Within ML-r2SCAN+U, trigonal Mn2Si3O8 (P3221) (evaluated at temperature T = 300 K) is found to have a phonon thermal conductivity of the isotopically pure crystal of 2.96 W/m·K.
Sr8GaSb2PAu4 (P2) (at 300 K) was studied in ML-r2SCAN+rVV10, where its phonon thermal conductivity of the isotopically pure crystal equals 0.80 W/m·K.
monoclinic Zr3Zn2O8 (C2/m) was studied in ML-r²SCAN, where its r2SCAN-BTE orientationally averaged lattice thermal conductivity at 300 K in the isotopically pure limit equals 5.8 W/m·K.
tetragonal Be5Sb2Te4 (I-4m2) (evaluated at temperature T = 300 K) was studied in ML-r2SCAN+rVV10, where its phonon thermal conductivity of the isotopically pure crystal equals 45 W/m·K.
hexagonal Mo4TiNa2O15 (P63/m) (evaluated at temperature T = 300 K) was studied in ML-r²SCAN, where its phonon thermal conductivity of the isotopically pure crystal equals 1.10 W/m·K.
Within ML-r2SCAN+U, rhombohedral Ni3Zn2Mg28N2O38 (R-3m) (evaluated at temperature T = 300 K) is found to have a phonon thermal conductivity of the isotopically pure crystal of 14.5 W/m·K.
La2Ti4O11 (R-3c) (at 300 K) was studied in ML-r²SCAN, where its phonon thermal conductivity of the isotopically pure crystal equals 2.14 W/m·K.
Within ML-r²SCAN, Sr3CaC5I2N6 (P1) (at 300 K) is found to have a phonon thermal conductivity of the isotopically pure crystal of 1.02 W/m·K.